{"formula": "LaCuSe2", "sg": "P21/c", "case": "Mg on La's site, in the growth that favours it most", "xc": "ML-r²SCAN with HSE06 band edges", "remark": "further charges may be stable", "formation energy (EF = Eg/2) [eV]": 0.73}
{"formula": "Sb2As2Te5S", "sg": "R3m", "case": "vacancy on the Te sublattice (VTe), in the growth limit that most favours this defect", "xc": "ML-r²SCAN+rVV10 with HSE06 band edges", "remark": "further charges may be stable", "formation energy (EF = Eg/2) [eV]": 1.04}
{"formula": "Ca2MgO3", "sg": "P-3m1", "case": "Cl on O's site, in the growth that favours it most", "xc": "ML-r²SCAN with HSE06 band edges", "remark": "further charges may be stable", "formation energy (EF = Eg/2) [eV]": 0.66}
{"formula": "RbAlTeS", "sg": "Cc", "case": "S vacancy, in the growth that favours it most", "xc": "ML-r²SCAN+rVV10 with HSE06 band edges", "remark": "further charges may be stable", "formation energy (EF = Eg/2) [eV]": 1.24}
{"formula": "MnSi2GeAs4", "sg": "P3m1", "case": "vacancy on the As sublattice (VAs), in the growth limit that most favours this defect", "xc": "ML-r²SCAN+rVV10 with HSE06 band edges", "remark": "further charges may be stable", "formation energy (EF = Eg/2) [eV]": 1.97}
{"formula": "Ga3AlAs4", "sg": "I-42m", "case": "vacancy on the Al sublattice (VAl), in the growth limit that most favours this defect", "xc": "ML-r²SCAN with HSE06 band edges", "remark": "further charges may be stable", "formation energy (EF = Eg/2) [eV]": 2.52}
{"formula": "Ga4PbO8", "sg": "C2/m", "case": "native O interstitial (O_i)", "xc": "an ML model of the study of a defect (r²SCAN, against HSE06's band edges)", "remark": "further charges may be stable", "E_form (mid-gap Fermi level, growth conditions favoring the defect) [eV]": 2.79}
{"formula": "Ba3Zr2O7", "sg": "I4/mmm", "case": "substitutional Er on the Ba site (ErBa), in the growth limit that most favours this defect", "xc": "ML-r²SCAN with HSE06 band edges", "remark": "further charges may be stable", "formation energy (EF = Eg/2) [eV]": 0.07}
{"formula": "BiSi2Se6", "sg": "P21/c", "case": "antisite Se on the Si sublattice (SeSi), in the growth limit that most favours this defect", "xc": "ML-r²SCAN+rVV10 with HSE06 band edges", "remark": "further charges may be stable", "formation energy (EF = Eg/2) [eV]": 1.26}
{"formula": "NbVO5", "sg": "P21/c", "case": "native O interstitial (O_i), in the growth limit that most favours this defect", "xc": "ML-r²SCAN with HSE06 band edges", "remark": "further charges may be stable", "formation energy (EF = Eg/2) [eV]": 2.15}
{"formula": "In6MoO12", "sg": "R-3", "case": "native In interstitial (In_i), in the growth limit that most favours this defect", "xc": "ML-r²SCAN with HSE06 band edges", "remark": "further charges may be stable", "formation energy (EF = Eg/2) [eV]": 0.14}
{"formula": "nowackiite (Cu6Zn3As4S12)", "case": "substitutional Tl on the Zn site (TlZn), in the growth limit that most favours this defect", "xc": "ML-r²SCAN with HSE06 band edges", "remark": "further charges may be stable", "formation energy (EF = Eg/2) [eV]": 0.49}
{"formula": "BaP3", "sg": "C2/m", "case": "substitutional S on the P site (SP), in the growth limit that most favours this defect", "xc": "ML-r²SCAN+rVV10 with HSE06 band edges", "remark": "further charges may be stable", "formation energy (EF = Eg/2) [eV]": 1.57}
{"formula": "Bi3ScO6", "sg": "R-3", "case": "substitutional Ag on the Bi site (AgBi)", "xc": "an ML model of the study of a defect (r²SCAN, against HSE06's band edges)", "remark": "further charges may be stable", "E_form (mid-gap Fermi level, growth conditions favoring the defect) [eV]": 0.21}
{"formula": "K6GeP4RhAu3", "sg": "Aea2", "case": "vacancy on the Ge sublattice (VGe), in the growth limit that most favours this defect", "xc": "ML-r²SCAN with HSE06 band edges", "remark": "further charges may be stable", "formation energy (EF = Eg/2) [eV]": 1.39}
{"formula": "CdS", "sg": "F-43m", "case": "interstitial Ca", "xc": "an ML model of the study of a defect (r²SCAN, against HSE06's band edges)", "remark": "further charges may be stable", "E_form (mid-gap Fermi level, growth conditions favoring the defect) [eV]": 0.85}
{"formula": "Ba4MgSi2As6", "sg": "Fddd", "case": "substitutional B on the Si site (BSi), in the growth limit that most favours this defect", "xc": "ML-r²SCAN with HSE06 band edges", "remark": "further charges may be stable", "formation energy (EF = Eg/2) [eV]": 1.21}
{"formula": "ZrSe2", "sg": "P-3m1", "case": "substitutional N on the Se site (NSe), in the growth limit that most favours this defect", "xc": "ML-r²SCAN+rVV10 with HSE06 band edges", "remark": "further charges may be stable", "formation energy (EF = Eg/2) [eV]": 0.84}
{"formula": "CaY2PdO6", "sg": "P21/c", "case": "vacancy on the Pd sublattice (VPd), in the growth limit that most favours this defect", "xc": "ML-r²SCAN with HSE06 band edges", "remark": "further charges may be stable", "formation energy (EF = Eg/2) [eV]": 4.34}
{"formula": "MgIn2SnAs4", "sg": "I-42m", "case": "interstitial H (H_i)", "xc": "an ML model of the study of a defect (r²SCAN+rVV10, against HSE06's band edges)", "remark": "further charges may be stable", "E_form (mid-gap Fermi level, growth conditions favoring the defect) [eV]": 1.35}
{"formula": "SiO2", "sg": "P3221", "case": "interstitial H (H_i), in the growth limit that most favours this defect", "xc": "ML-r²SCAN with HSE06 band edges", "remark": "further charges may be stable", "formation energy (EF = Eg/2) [eV]": 1.90}
{"formula": "Ga3AlP4", "sg": "I-42m", "case": "substitutional O on the P site (OP), in the growth limit that most favours this defect", "xc": "ML-r²SCAN with HSE06 band edges", "remark": "further charges may be stable", "formation energy (EF = Eg/2) [eV]": 3.20}
{"formula": "Na5Gd4Si4O16F", "sg": "I-4", "case": "vacancy on the Gd sublattice (VGd), in the growth limit that most favours this defect", "xc": "ML-r²SCAN with HSE06 band edges", "remark": "further charges may be stable", "formation energy (EF = Eg/2) [eV]": 1.19}
{"formula": "Y6In2Te9S3", "sg": "Pna21", "case": "Tb on In's site, in the growth that favours it most", "xc": "ML-r²SCAN+rVV10 with HSE06 band edges", "remark": "further charges may be stable", "formation energy (EF = Eg/2) [eV]": 1.22}
{"formula": "MgZrO3", "sg": "R3c", "case": "interstitial Ne (Ne_i)", "xc": "an ML model of the study of a defect (r²SCAN, against HSE06's band edges)", "remark": "further charges may be stable", "E_form (mid-gap Fermi level, growth conditions favoring the defect) [eV]": 2.93}
{"formula": "CdSiP2 chalcopyrite", "case": "antisite Si on the Cd sublattice (SiCd), in the growth limit that most favours this defect", "xc": "ML-r²SCAN with HSE06 band edges", "remark": "further charges may be stable", "formation energy (EF = Eg/2) [eV]": 1.36}
{"formula": "BeGa2GeN4", "sg": "P3m1", "case": "interstitial N, in the growth that favours it most", "xc": "ML-r²SCAN with HSE06 band edges", "remark": "further charges may be stable", "formation energy (EF = Eg/2) [eV]": 4.41}
{"formula": "Gd2V2O2Se3", "sg": "R-3m", "case": "Al on Gd's site", "xc": "an ML model of the study of a defect (r²SCAN, against HSE06's band edges)", "remark": "further charges may be stable", "E_form (mid-gap Fermi level, growth conditions favoring the defect) [eV]": 1.54}
{"formula": "Li7Ag2P3", "sg": "P63cm", "case": "interstitial H (H_i)", "xc": "an ML model of the study of a defect (r²SCAN+rVV10, against HSE06's band edges)", "remark": "further charges may be stable", "E_form (mid-gap Fermi level, growth conditions favoring the defect) [eV]": 1.24}
{"formula": "TlBeCrS3", "sg": "Cmcm", "case": "vacancy on the Tl sublattice (VTl), in the growth limit that most favours this defect", "xc": "ML-r²SCAN+rVV10 with HSE06 band edges", "remark": "further charges may be stable", "formation energy (EF = Eg/2) [eV]": -0.09}
{"formula": "Sm2O2(O2)", "sg": "C2/m", "case": "interstitial H", "xc": "an ML model of the study of a defect (r²SCAN, against HSE06's band edges, with one trapped carrier's self-interaction removed)", "remark": "further charges may be stable", "E_form (mid-gap Fermi level, growth conditions favoring the defect) [eV]": 0.77}
{"formula": "SrAl2S4", "sg": "Fddd", "case": "substitutional Se on the S site (SeS), in the growth limit that most favours this defect", "xc": "ML-r²SCAN with HSE06 band edges", "remark": "further charges may be stable", "formation energy (EF = Eg/2) [eV]": 0.19}